Formula; Method; Remark; EWF [eV]
film of Sr₃N on amorphous HfO₂; ML-DFT-r2SCAN; "a learned potential made the glass; this method failed a lab check"; 3.26
film of Mn₃Sr on amorphous Al₂O₃; ML-DFT-r2SCAN; "a learned potential made the glass; this method failed a lab check"; 3.27